Machine-learning estimates for known or invented materials (not calculations).

Cr2Co4InGa (R-3m), (10-17) surface | ML-r2SCAN | surface energy: 2.08 J/m2
interface of GaAs with InGaAs (In content 87.5%) on In0.55Ga0.45As(110) | ML-HSE06 with spin–orbit coupling (remark: this method failed a lab check) | electron barrier from the first layer into the second: -0.11 eV